These calculated values have been blurred a little, so none is exact

* In0.5Ga0.5As, with In and Ga in alternate (001) planes (the real alloy is mostly random), V_In vacancy: approximate HSE06 (remark: v_In can rearrange into a lower defect) transition level above valence band (0/-1) 0.11 eV
* rhombohedral LaAlO3, N-on-O substitution with the Ca_La substitutional defect as its nearest neighbour: approximate HSE06 transition level above valence band (+3/+2) 1.35 eV
* wurtzite AlN (space group P63mc), complex of Li at an Al site and a Mg atom occupying an Al site: approximate HSE06 binding energy for all-neutral constituents 0.5 eV
* bixbyite In2O3, nearest-neighbor pair of Zn on the In site and Hf on the In site: approximate HSE06 binding energy in the neutral charge state 2.02 eV
* polar orthorhombic HfO2 (space group Pca21), F on O's site next to interstitial O: approximate HSE06 (remark: the host may rearrange around F_O–O_i(+1); F_O–O_i(-1) has rearranged away from the named sites) +1/-1 level relative to the VBM 1.83 eV
* monoclinic ZrO2, nearest-neighbor pair of Mg at a Zr site and Al replacing a Zr atom: approximate HSE06 (remark: the host may rearrange around Al_Zr–Mg_Zr(+1); the host may rearrange around Al_Zr–Mg_Zr(0)) thermodynamic +1/0 level above the valence band 0.79 eV
* h-BN (space group P63/mmc), Be_B substitution paired with a vacancy on the N site: approximate HSE06 binding energy in the neutral charge state 5.31 eV
* α-Al2O3, 1NN complex of C substituting for Al with F occupying one O site: approximate HSE06 (remark: C_Al–F_O can rearrange into a lower defect) transition level for +1/0 relative to the VBM 4.52 eV
* ZrSiO4 (space group I41/amd), P_Si-V_O complex: approximate HSE06 E_B (neutral) 1.72 eV
* wurtzite GaN, nearest-neighbour pair of substitutional Ca on the Ga site and the Be_Ga substitutional defect: approximate HSE06 binding energy (positive if they attract) (between neutral defects) 1.53 eV
* HfZrO4 (space group Pc), O at an interstitial site directly beside substitutional F on the O site, an ordered alloy: approximate HSE06 (remark: the host may rearrange around F_O–O_i(+1); F_O–O_i(-1) has rearranged away from the named sites) transition level above valence band (+1/-1) 1.58 eV
* ZnSe, mobile interstitial Ni [0], zinc-blende: approximate r2SCAN rate-limiting migration barrier (in all three dimensions) 0.06 eV
* zinc-blende InP, C at a P site next to a Mg atom occupying an In site: approximate HSE06 reaction energy gain for C_P(-1) + Mg_In(-1) → C_P–Mg_In(-2) -0.68 eV
* InGaZnO4 (space group P2/m), O interstitial with one Si atom in place of a host Ga atom as its nearest neighbour, an ordered alloy: approximate HSE06 binding energy (positive if they attract) (Si_Ga(+1) + O_i(-2) → Si_Ga–O_i(-1)) 0.86 eV
* 3C-SiC (space group F-43m), N on C's site next to a vacancy of Si: approximate HSE06 thermodynamic charge transition level (0/-1) from the valence band 0.89 eV
* rutile GeO2, As on Ge's site next to N on O's site: approximate HSE06 (remark: As_Ge–N_O(+4) has rearranged away from the named sites; As_Ge–N_O(+4) may not be converged) defect-pair binding energy for As_Ge(+1) + N_O(+3) → As_Ge–N_O(+4) -0.3 eV
* SiO2 (space group P3221), Ga atom at an interstitial site, q = +1, α-quartz: approximate HSE06 kinetic barrier to long-range diffusion (along [0 0 1]) 0.09 eV
* hexagonal La2O3, N on O's site next to Sr on La's site: approximate HSE06 (remark: the host may rearrange around N_O–Sr_La(+1); the host may rearrange around N_O(+2)) complex binding energy, N_O(+2) + Sr_La(-1) → N_O–Sr_La(+1) 0.18 eV
* rutile SnO2, Al_Sn-Zn_Sn pair: approximate HSE06 thermodynamic charge transition level (-2/-3) from the valence band 1.97 eV
* Si3N4, interstitial Ag in charge state 0, β-phase, unpaired electrons: 1: approximate HSE06 migration barrier (along [0 0 1]) 0.54 eV
* zinc-blende ZnS, Na_Zn-V_S pair: approximate HSE06 transition level above valence band (+1/-1) 1.49 eV
* ZnTe (space group F-43m), interstitial Cl in charge state -1, zinc-blende: approximate r2SCAN migration barrier (in all three dimensions) 1.61 eV
* cuprite Cu2O, nearest-neighbour pair of an empty Cu lattice site and the Cu monovacancy: approximate HSE06 (remark: the host may rearrange around v_Cu–v_Cu(-1); the host may rearrange around v_Cu(0)) defect-pair binding energy for v_Cu(-1) + v_Cu(0) → v_Cu–v_Cu(-1) 0.16 eV
* diamond, Be on the C site next to S at a C site: approximate HSE06 binding energy with the Fermi level at the valence band's top 2.81 eV
* zinc-blende GaP, Cd atom occupying a Ga site paired with O replacing a P atom: approximate HSE06 binding energy with the Fermi level at mid-gap 1.4 eV
* diamond cubic Si (space group Fd-3m), single Si vacancy and the Si monovacancy on neighbouring sites: approximate HSE06 (remark: the host may rearrange around v_Si(-2)) binding energy at E_F = the conduction band's bottom 1.77 eV
* wurtzite ZnO (space group P63mc), sodium on the zinc site next to sodium on the zinc site: approximate HSE06 E_C − ε(-1/-2) 1.73 eV
* β-Ga2O3, In on Ga's site next to Mg on Ga's site: approximate HSE06 binding energy when E_F lies at the conduction band's bottom -0.38 eV
* zinc-blende GaAs, complex of Te in place of one As atom and a V_Ga vacancy: approximate HSE06 transition level for 0/-1 relative to the VBM 0.15 eV
* germanium, interstitially diffusing Sn [0]: approximate r2SCAN (remark: The lowest form's or the saddle's largest moves, in the smaller cell and then in HSE06, add up to over 0.8 Å, so HSE06's value is less sure) rate-limiting migration barrier (in all three dimensions) 1.12 eV